Surrogate-model predictions

crystal, system, method, kinetic barrier to long-range diffusion [eV]
SiC, "vacancy-mediated Ba_Si (V_Si partner), q = -2, 4H", surrogate r2SCAN, 4.01